Learned estimates of DFT results for real and hypothetical materials

ML-r2SCAN+rVV10 predicts that SrAg2SnTe3Se [P1, no. 1] has an energy of formation of -0.63 eV per atom.
ML-r2SCAN gives Ni2NbAu [Fm-3m, no. 225] (remark: without LO-TO splitting) a top optical phonon of 198 cm⁻¹.
ML-r2SCAN+rVV10 gives PmCuSb2 [P4/nmm] an energy of formation of -0.77 eV per atom.
ML-r2SCAN with hybrid band edges predicts that a-Al0.5Si0.5O1.07N0.46 on GaN (remark: a learned potential made the glass; this method failed a lab check) has an electron barrier of 2.92 eV.
ML-r2SCAN predicts that amorphous SiO2/HfO2 with an oxide layer of 75% Sr and 25% V (remark: a learned potential made the glass; this method failed a lab check; the HfO2 is largely crystalline) has a threshold shift of -0.917 V.
ML-r2SCAN+rVV10 gives amorphous Hf0.59Ga0.41O1.795 (remark: a learned potential made the glass) a Young's modulus of 134 GPa.
ML-HSE06 + SOC predicts that In0.3125Al0.6875As/In0.6875Al0.3125P on InP(110) (remark: this method failed a lab check) has an electron barrier from the first layer into the second of -0.14 eV.
ML-r2SCAN+U gives ZnCdCoF6 [I-42d] a mean electron mass of 0.46 electron masses.